Approximate values from a learned model for real and hypothetical materials:

We ran ML-r2SCAN+U+rVV10 on LiCoCrO₄ (space group Imma) and found that its bulk modulus is 157 GPa.

When BaLi₅CaAs₃ (space group P1̄) is calculated with ML-r2SCAN meta-GGA, the bulk modulus is 39.3 GPa.